{"compound": "cubic Ca12Te4N3S", "space_group": "Im-3m, #229", "method": "ML-r2SCAN+rVV10", "interband ε2 (0.75 eV)": 6.9}
{"compound": "Y5Ni3", "space_group": "P63/mcm", "method": "ML-r²SCAN", "interband ε2 (0.75 eV)": 48.2}
{"compound": "SrEr2Ag2", "space_group": "P4/mbm", "method": "ML-r²SCAN", "interband ε2 (0.75 eV)": 50.6}
{"compound": "LaPt7Si2", "space_group": "I4/mmm", "method": "ML-r²SCAN", "interband ε2 (0.75 eV)": 31.3}
{"compound": "tetragonal Sr2DyRh4Ga3", "space_group": "P-4m2, #115", "method": "ML-r²SCAN", "interband ε2 (0.75 eV)": 43.8}
{"compound": "rhombohedral NbMo3CN", "space_group": "R-3m, #166", "method": "ML-r²SCAN", "interband ε2 (0.75 eV)": 46.7}
{"compound": "MnAl2Cr2IrO12", "space_group": "I-4m2", "method": "ML-r2SCAN+U", "interband ε2 (0.75 eV)": 10.3}
{"compound": "Sc3Al4IrRu4", "space_group": "P4/mbm", "method": "ML-r²SCAN", "interband ε2 (0.75 eV)": 37.4}
{"compound": "tetragonal Sr3BiY4", "space_group": "I4/mmm, #139", "method": "ML-r2SCAN+rVV10", "interband ε2 (0.75 eV)": 33.3}
{"compound": "monoclinic Ca3La6Ti5Ni6Mo", "space_group": "C2/m, #12", "method": "ML-r²SCAN", "interband ε2 (0.75 eV)": 45.0}
{"compound": "orthorhombic AcNb5", "space_group": "Amm2, #38", "method": "ML-r²SCAN", "interband ε2 (0.75 eV)": 74}
{"compound": "Y2Ru2Si2C", "space_group": "C2/m", "method": "ML-r²SCAN", "interband ε2 (0.75 eV)": 30.9}
{"compound": "rhombohedral NaY3TlCuTe7", "space_group": "R3m, #160", "method": "ML-r2SCAN+rVV10", "interband ε2 (0.75 eV)": 2.40}
{"compound": "Mg2Sc3Ti3", "space_group": "Imm2", "method": "ML-r²SCAN", "interband ε2 (0.75 eV)": 45.7}
{"compound": "tetragonal La3Nb2Si4Pd6F2", "space_group": "I4/mmm, #139", "method": "ML-r²SCAN", "interband ε2 (0.75 eV)": 30.9}
{"compound": "tetragonal Sc15Cu4Ag2Te2S", "space_group": "P4/mmm, #123", "method": "ML-r²SCAN", "interband ε2 (0.75 eV)": 38.5}